Surrogate-model predictions

According to ML-r2SCAN+rVV10, a Pm-3m TmAu(110)/P-6m2 InSe(0001) junction (remark: this method failed a lab check: work of separation) has an ideal work of separation (W_sep) of 1.13 J/m².

At the ML-r2SCAN+rVV10 level, a Fm-3m VN(100)/Pm-3m Pd3Sn(100) junction shows an ideal work of separation (W_sep) of 2.44 J/m².

According to ML-r2SCAN+rVV10, a C2/m Pt3Si(11-1)/R-3 MgPSe3(0001) junction (remark: this method failed a lab check: work of separation) has an ideal work of separation (W_sep) of 0.71 J/m².

At the ML-r2SCAN+rVV10 level, a C2/m AlNbO4(20-1)/P-3m1 AgScSe2(10-14) junction shows an ideal work of separation (W_sep) of 0.93 J/m².

At the ML-r2SCAN+rVV10 level, a Fm-3m ZrN(100)/P63/mmc MoS2(0001) junction (remark: this method failed a lab check: work of separation) shows an ideal work of separation (W_sep) of 1.11 J/m².

According to ML-r2SCAN+rVV10, Pt3Sn(111) bonded to rutile-type RuO2(110) (remark: this method has passed no lab check, and failed one on pairs that react) has a separation work of 1.64 J/m².

According to ML-r2SCAN+rVV10, a Fm-3m Pd(110)/Fm-3m RaF2(111) junction (remark: this method failed a lab check: work of separation) has an ideal work of separation (W_sep) of 1.51 J/m².

At the ML-r2SCAN+rVV10 level, a P42/nmc HfO2(101)/Pnma BaCO3(001) junction shows an ideal work of separation (W_sep) of 0.44 J/m².